Predictions of a model fitted to DFT (not simulated directly)

[ML-HSE06+SOC] Al0.5625Ga0.4375Sb/In0.1875Al0.8125Sb on In0.25Al0.75Sb(001) (remark: this method failed a lab check): valence-band edge of Al₀.₅₆₂₅Ga₀.₄₃₇₅Sb above that of In₀.₁₈₇₅Al₀.₈₁₂₅Sb = 0.18 eV
[ML-HSE06+SOC] In0.875Al0.125As/In0.25Al0.25Ga0.5Sb on InAs(001) (remark: this method failed a lab check): valence-band edge of In₀.₈₇₅Al₀.₁₂₅As above that of In₀.₂₅Al₀.₂₅Ga₀.₅Sb = -0.66 eV